Estimated by a model fitted to DFT

## cubic LaZn(111)/rhombohedral RbLuS2(0001) stack
ML-estimated r2SCAN+rVV10 results
remark: this method failed a lab check: work of separation
interface separation energy: 0.22 J m-2

## tetragonal VNi3(001)/trigonal CaSb2O6(10-12) stack
ML-estimated r2SCAN+rVV10 results
remark: this method failed a lab check: work of separation
interface separation energy: 3.18 J m-2

## hexagonal YCu5(0001)/orthorhombic SrCaSn(001) stack
ML-estimated r2SCAN+rVV10 results
remark: this method failed a lab check: work of separation
interface separation energy: 1.91 J m-2

## I41/amd Sn(100) on Pm-3m Ti3AlN(110)
ML-estimated r2SCAN+rVV10 results
interface separation energy: 3.15 J m-2

## orthorhombic YGe(010)/zircon-type CaCrO4(101) stack
ML-estimated r2SCAN+rVV10 results
remark: this method failed a lab check: work of separation
interface separation energy: 2.18 J m-2

## hexagonal YCu5(11-21)/hexagonal Co(0001) stack
ML-estimated r2SCAN+rVV10 results
interface separation energy: 3.31 J m-2

## cubic ZrRu(110)/body-centered tetragonal In(101) stack
ML-estimated r2SCAN+rVV10 results
interface separation energy: 2.64 J m-2

## spinel ZnCr2O4(110)/orthorhombic BaMgF4(010) stack
ML-estimated r2SCAN+rVV10 results
interface separation energy: 0.89 J m-2

## cubic TiC(100)/rutile RuO2(100) stack
ML-estimated r2SCAN+rVV10 results
interface separation energy: 2.49 J m-2

## Fm-3m TiN(100) on Pnma TlF3(010)
ML-estimated r2SCAN+rVV10 results
remark: this method failed a lab check: work of separation
interface separation energy: 4.06 J m-2

## α-V2C(010)/fcc Al(111) stack
ML-estimated r2SCAN+rVV10 results
interface separation energy: 3.57 J m-2

## W2B(101)/Ru(0001) interface
ML-estimated r2SCAN+rVV10 results
remark: this method has passed no lab check, and failed one on pairs that react
work of interfacial separation per unit area: 5.5 J m-2

## monoclinic BaBiO3(10-1)/trigonal Te(10-10) stack
ML-estimated r2SCAN+rVV10 results
interface separation energy: 0.7 J m-2

## TaC(001)/Sr(001) interface
ML-estimated r2SCAN+rVV10 results
remark: this method has passed no lab check, and failed one on pairs that react
work of interfacial separation per unit area: 1.38 J m-2

## ferroelectric orthorhombic ZrO2(100)/tetragonal KAlF4(001) stack
ML-estimated r2SCAN+rVV10 results
interface separation energy: 0.25 J m-2

## I4/mmm WSi2(110) on Im-3m Ta(100)
ML-estimated r2SCAN+rVV10 results
interface separation energy: 4.57 J m-2

## RuB2(110)/Mo(110) interface
ML-estimated r2SCAN+rVV10 results
remark: this method has passed no lab check, and failed one on pairs that react
work of interfacial separation per unit area: 5.01 J m-2

## tetragonal SrGa4(101)/hexagonal Y5Ge3(10-10) stack
ML-estimated r2SCAN+rVV10 results
interface separation energy: 2.45 J m-2

## D0a TaNi3(010)/cubic Ir(110) stack
ML-estimated r2SCAN+rVV10 results
interface separation energy: 5.49 J m-2

## rhombohedral KPrO2(10-14)/orthorhombic BaSiO3(001) stack
ML-estimated r2SCAN+rVV10 results
interface separation energy: 0.66 J m-2

## bcc W(100)/monoclinic As2Te3(001) stack
ML-estimated r2SCAN+rVV10 results
remark: this method failed a lab check: work of separation
interface separation energy: 3.69 J m-2

## orthorhombic TiGe2(010)/B27-TiB(001) stack
ML-estimated r2SCAN+rVV10 results
interface separation energy: 3.07 J m-2

## Ga(010) on TiSi-ended Ti5Si3(10−11) (Mn5Si3 structure)
ML-estimated r2SCAN+rVV10 results
remark: this method has passed no lab check, and failed one on pairs that react
work of interfacial separation per unit area: 2.8 J m-2

## tetragonal Ta3B2(100)/α-Ti2Se(110) stack
ML-estimated r2SCAN+rVV10 results
interface separation energy: 4.91 J m-2

## I4/mmm In(110) on I-42d CdSnAs2(110)
ML-estimated r2SCAN+rVV10 results
remark: this method failed a lab check: work of separation
interface separation energy: 0.95 J m-2

## TaN(10-11) (P-62m)/C15 YRh2(110) stack
ML-estimated r2SCAN+rVV10 results
interface separation energy: 3.24 J m-2

## P63/mmc Ti2AlN(0001) on I4/m CsAgO(110)
ML-estimated r2SCAN+rVV10 results
remark: this method failed a lab check: work of separation
interface separation energy: 3.27 J m-2

## perovskite Ti3AlC(100)/bcc Ra(110) stack
ML-estimated r2SCAN+rVV10 results
interface separation energy: 1.28 J m-2

## cuprite Cu2O(111)/cubic Si(110) stack
ML-estimated r2SCAN+rVV10 results
interface separation energy: 2.53 J m-2

## tetragonal Mo3B2(110)/orthorhombic HfSi2(001) stack
ML-estimated r2SCAN+rVV10 results
interface separation energy: 4.43 J m-2

## hexagonal AlN(10-10)/orthorhombic LiC(101) stack
ML-estimated r2SCAN+rVV10 results
interface separation energy: 1.55 J m-2

## diamond-type C(111)/Pt(111) interface
ML-estimated r2SCAN+rVV10 results
remark: this method failed its lab check
work of interfacial separation per unit area: 2.05 J m-2